- Zr<sub>2</sub>Pt<sub>2</sub>GaCu (space group I-42d, no. 122), temperature: 300 K: ML-r2SCAN phonon thermal conductivity of the isotopically pure crystal 6 W m-1 K-1
- Li7P3S11 (space group P-1), temperature: 300: ML-r²SCAN+rVV10 mean κ<sub>lat</sub> at 300 K with no phonon–isotope scattering (r2SCAN phonon BTE) 1.4 W m-1 K-1
- K<sub>3</sub>Y<sub>6</sub>Te<sub>2</sub>P<sub>3</sub>Se<sub>4</sub> (space group R-3, no. 148): ML-r²SCAN+rVV10 mean κ<sub>lat</sub> at 300 K with no phonon–isotope scattering (r2SCAN phonon BTE) 2.6 W m-1 K-1
- Bi<sub>2</sub>YAlO<sub>6</sub> (space group P2<sub>1</sub>/c, no. 14), temperature: 300 K: ML-r2SCAN phonon thermal conductivity of the isotopically pure crystal 2.2 W m-1 K-1
- Ba<sub>2</sub>FeAsO<sub>6</sub> (space group I-4, no. 82), temperature: 300 K: ML-r²SCAN+U phonon thermal conductivity of the isotopically pure crystal 2.9 W m-1 K-1
- HfGa<sub>3</sub>SNO<sub>4</sub> (space group P-1, no. 2), temperature: 300 K: ML-r2SCAN phonon thermal conductivity of the isotopically pure crystal 10 W m-1 K-1
- Ba<sub>2</sub>CdS<sub>3</sub> (space group Pnma, no. 62): ML-r2SCAN mean κ<sub>lat</sub> at 300 K with no phonon–isotope scattering (r2SCAN phonon BTE) 1.8 W m-1 K-1
- Y2GeO4(CO3) (space group P-1), at 300 K: ML-r2SCAN phonon thermal conductivity of the isotopically pure crystal 4 W m-1 K-1
- WTcI<sub>4</sub> (space group Cmc2<sub>1</sub>, no. 36), temperature: 300: ML-r²SCAN+rVV10 mean κ<sub>lat</sub> at 300 K with no phonon–isotope scattering (r2SCAN phonon BTE) 0.9 W m-1 K-1
- Mn<sub>2</sub>YGaTe<sub>4</sub> (space group I-42m, no. 121), temperature: 300 K: ML-r²SCAN+rVV10 phonon thermal conductivity of the isotopically pure crystal 0.8 W m-1 K-1
- CsPaCl<sub>5</sub> (space group C2/c, no. 15), temperature: 300 K: ML-r²SCAN+rVV10 phonon thermal conductivity of the isotopically pure crystal 0.6 W m-1 K-1
- Cs1 O8 Ta3 (space group P-3): ML-r2SCAN mean κ<sub>lat</sub> at 300 K with no phonon–isotope scattering (r2SCAN phonon BTE) 2.2 W m-1 K-1
- CuAlTe2 (space group P-4m2), temperature: 300: ML-r2SCAN mean κ<sub>lat</sub> at 300 K with no phonon–isotope scattering (r2SCAN phonon BTE) 14 W m-1 K-1
- LaTb<sub>3</sub>O<sub>4</sub>Te<sub>2</sub> (space group P4mm, no. 99), temperature: 300: ML-r2SCAN mean κ<sub>lat</sub> at 300 K with no phonon–isotope scattering (r2SCAN phonon BTE) 5 W m-1 K-1
- Ba<sub>2</sub>YCu<sub>5</sub>Se<sub>6</sub> (space group C2/m, no. 12), temperature: 300 K: ML-r2SCAN phonon thermal conductivity of the isotopically pure crystal 0.9 W m-1 K-1
- K<sub>4</sub>TePbO<sub>6</sub> (space group Cc, no. 9), temperature: 300 K: ML-r2SCAN phonon thermal conductivity of the isotopically pure crystal 1.1 W m-1 K-1
- RbKAgBi (space group Amm2, no. 38), temperature: 300 K: ML-r²SCAN+rVV10 phonon thermal conductivity of the isotopically pure crystal 0.7 W m-1 K-1
- NaCo2O4 (space group #10), calculated at 300 K: ML-r²SCAN+U phonon thermal conductivity of the isotopically pure crystal 20 W m-1 K-1
- LiAl<sub>3</sub>P<sub>2</sub>S<sub>2</sub> (space group P-4m2, no. 115), temperature: 300: ML-r2SCAN mean κ<sub>lat</sub> at 300 K with no phonon–isotope scattering (r2SCAN phonon BTE) 39 W m-1 K-1
- Rb<sub>2</sub>O<sub>5</sub> (space group P2<sub>1</sub>2<sub>1</sub>2<sub>1</sub>, no. 19), temperature: 300 K: ML-r²SCAN+rVV10 phonon thermal conductivity of the isotopically pure crystal 0.8 W m-1 K-1
- Ga<sub>6</sub>WSe<sub>12</sub> (space group P-1, no. 2), temperature: 300: ML-r2SCAN mean κ<sub>lat</sub> at 300 K with no phonon–isotope scattering (r2SCAN phonon BTE) 1.6 W m-1 K-1
- SrMn<sub>2</sub>As<sub>2</sub>O<sub>9</sub> (space group P-3m1, no. 164), temperature: 300 K: ML-r2SCAN phonon thermal conductivity of the isotopically pure crystal 2.2 W m-1 K-1
- Sr<sub>2</sub>Ca<sub>4</sub>P<sub>3</sub>N<sub>9</sub> (space group Imm2, no. 44), temperature: 300: ML-r2SCAN mean κ<sub>lat</sub> at 300 K with no phonon–isotope scattering (r2SCAN phonon BTE) 4 W m-1 K-1
- Ag2CdGeSe4 (space group I-4), temperature: 300: ML-r2SCAN mean κ<sub>lat</sub> at 300 K with no phonon–isotope scattering (r2SCAN phonon BTE) 0.4 W m-1 K-1
- Ag<sub>2</sub>AlBS<sub>4</sub> (space group I-4, no. 82), temperature: 300 K: ML-r2SCAN phonon thermal conductivity of the isotopically pure crystal 1.1 W m-1 K-1
- HgBe2Cl6 (space group Pbcn), temperature: 300: ML-r2SCAN mean κ<sub>lat</sub> at 300 K with no phonon–isotope scattering (r2SCAN phonon BTE) 0.4 W m-1 K-1
- Al<sub>2</sub>TeSe<sub>2</sub> (space group Cmc2<sub>1</sub>, no. 36), temperature: 300 K: ML-r²SCAN+rVV10 phonon thermal conductivity of the isotopically pure crystal 6 W m-1 K-1
- Zr3CrN6 (space group Cmc21): ML-r2SCAN mean κ<sub>lat</sub> at 300 K with no phonon–isotope scattering (r2SCAN phonon BTE) 6 W m-1 K-1
- CdTe2 (space group Cc), at 300 K: ML-r²SCAN+rVV10 phonon thermal conductivity of the isotopically pure crystal 0.8 W m-1 K-1
- CdSnN<sub>2</sub> (space group Pna2<sub>1</sub>, no. 33): ML-r2SCAN mean κ<sub>lat</sub> at 300 K with no phonon–isotope scattering (r2SCAN phonon BTE) 29 W m-1 K-1
- Ba<sub>2</sub>HOCl (space group P3m1, no. 156), temperature: 300 K: ML-r²SCAN+rVV10 phonon thermal conductivity of the isotopically pure crystal 5 W m-1 K-1
- ScAgS2 (space group P3m1), at 300 K: ML-r2SCAN phonon thermal conductivity of the isotopically pure crystal 1.3 W m-1 K-1